Estimated by a model fitted to DFT

We ran ML-estimated r2SCAN+rVV10 on tetragonal dititanium nitride (110) on an orthorhombic potassium aurate (011) substrate (remark: this method failed a lab check: work of separation) and found that its ideal work of separation (W_sep) is 6.84 J m⁻². We ran ML-estimated r2SCAN+rVV10 on lanthanum(001) on an yttrium tantalate (−111) substrate (remark: this method failed a lab check: a work of adhesion's change between two substrates) and found that its separation work is 1.26 J m⁻². We ran ML-estimated r2SCAN+rVV10 on tetragonal molybdenum disilicide (110) on a monoclinic Ni3Sn4(001) substrate and found that its ideal work of separation (W_sep) is 2.67 J m⁻². We ran ML-estimated r2SCAN+rVV10 on cubic yttrium monoselenide (100) on a hexagonal vanadium phosphide (10-10) substrate and found that its ideal work of separation (W_sep) is 1.66 J m⁻². When cubic holmium monosulfide (100) on a monoclinic Bi2Se3O10(110) substrate is calculated with ML-estimated r2SCAN+rVV10 (remark: this method failed a lab check: work of separation), the ideal work of separation (W_sep) is 1.53 J m⁻². We ran ML-estimated r2SCAN+rVV10 on cubic lead sulfide (110) on a tetragonal AgLaOS(102) substrate and found that its ideal work of separation (W_sep) is 0.75 J m⁻². We ran ML-estimated r2SCAN+rVV10 on tetragonal calcium hydride chloride (001) on a cubic potassium magnesium fluoride (110) substrate and found that its ideal work of separation (W_sep) is 0.59 J m⁻². We ran ML-estimated r2SCAN+rVV10 on tetragonal CoPt(001) on an orthorhombic niobium monoboride (111) substrate and found that its ideal work of separation (W_sep) is 4.56 J m⁻². We ran ML-estimated r2SCAN+rVV10 on orthorhombic Ag3Sn(001) on a rhombohedral GST124(0001) substrate (remark: this method failed a lab check: work of separation) and found that its ideal work of separation (W_sep) is 0.5 J m⁻². When rhombohedral molybdenum disulfide (0001) on an orthorhombic beryllium silicon nitride (100) substrate is calculated with ML-estimated r2SCAN+rVV10, the ideal work of separation (W_sep) is 0.44 J m⁻². When silver(111) on a tungsten monoboride (110) substrate is calculated with ML-estimated r2SCAN+rVV10 (remark: this method has passed no lab check, and failed one on pairs that react), the separation work is 2.2 J m⁻². When Pnma Ir2Si(001) on Fm-3m VH2(111) is calculated with ML-estimated r2SCAN+rVV10, the ideal work of separation (W_sep) is 2.75 J m⁻². When cubic copper(111) on a hexagonal LaCu2(0001) substrate is calculated with ML-estimated r2SCAN+rVV10, the ideal work of separation (W_sep) is 3.08 J m⁻². When orthorhombic nickel monosilicide (001) on a cubic cobalt aluminide (111) substrate is calculated with ML-estimated r2SCAN+rVV10, the ideal work of separation (W_sep) is 4.72 J m⁻². We ran ML-estimated r2SCAN+rVV10 on hexagonal technetium(0001) on a trigonal silver subfluoride (01-11) substrate and found that its ideal work of separation (W_sep) is 2.53 J m⁻². We ran ML-estimated r2SCAN+rVV10 on hexagonal titanium(10-11) on a cubic MgPd(111) substrate and found that its ideal work of separation (W_sep) is 3.58 J m⁻².